These calculated values have been blurred a little, so none is exact.

The approximate r2SCAN+rVV10 with HSE06 band edges data give the valence offset (film less substrate) for SrCl2 (110)/PrNbO4 (110) (remark: 4f levels left out) as about -0.2 eV.
The entry for FeGa3 (111)/MgB4 (100) records the approximate r2SCAN+rVV10 with HSE06 band edges valence offset (film less substrate) as -1.14 eV.
Next is F-43m InSb(110) on R-3m RbTbSe2(10-14) (remark: 4f levels left out), where approximate r2SCAN+rVV10 with HSE06 band edges puts the valence offset (film less substrate) at about 1.3 eV.
If approximate r2SCAN+rVV10 with HSE06 band edges is used for Bi2Te3 (0001)/PbI2 (0001) [4H polytype], the resulting valence offset (film less substrate) is about 0.53 eV.
As for P-3c1 Mg4Ta2O9(0001) on P63/mmc WSe2(0001), the valence offset (film less substrate) with approximate r2SCAN+rVV10 with HSE06 band edges comes out at -0.83 eV.
The approximate r2SCAN+rVV10 with HSE06 band edges value of the valence offset (film less substrate) for Fddd Sc2S3(001) on F-43m SiC(110) is about -0.4 eV.
Estimated valence offset (film less substrate) for BeSiN2 (010)/InSb (110) (approximate r2SCAN+rVV10 with HSE06 band edges): -2.66 eV.
For Cu2HgGeS4 (110)/HfPdSn (110), we find the approximate r2SCAN+rVV10 with HSE06 band edges valence offset (film less substrate) to be -0.5 eV.
Note on Sb2S3 (100)/ZnAl2Se4 (100): valence offset (film less substrate) with approximate r2SCAN+rVV10 with HSE06 band edges is about 1.01 eV.
The valence offset (film less substrate) that approximate r2SCAN+rVV10 with HSE06 band edges assigns to P42/mnm TiO2(110) on F-43m BN(110) is about -0.9 eV.
For R-3 MnTiO3(01-12) on P63mc AlN(11-20), the valence offset (film less substrate) at the approximate r2SCAN+rVV10 with HSE06 band edges level of theory is about -0.20 eV.
Going by approximate r2SCAN+rVV10 with HSE06 band edges, the valence offset (film less substrate) for As2O5 (100)/ZnSnAs2 (100) should be -4.23 eV.
The predicted valence offset (film less substrate) for BAsO4 (100)/BeO (10-10), using approximate r2SCAN+rVV10 with HSE06 band edges, is about -3.85 eV.
Approximate r2SCAN+rVV10 with HSE06 band edges puts the valence offset (film less substrate) for Li2PdO2 (001)/LaN (100) at -1.99 eV.
Approximate r2SCAN+rVV10 with HSE06 band edges valence offset (film less substrate) for Ba3As14 (010)/PtS (101): 0.05 eV.
Our approximate r2SCAN+rVV10 with HSE06 band edges estimate of the valence offset (film less substrate) for SrCeN2 (10-14)/cubic C (100) is 1.26 eV.
Approximate r2SCAN+rVV10 with HSE06 band edges valence offset (film less substrate) for ZnAl2Te4 (100)/PbSe (100): about -1.80 eV.
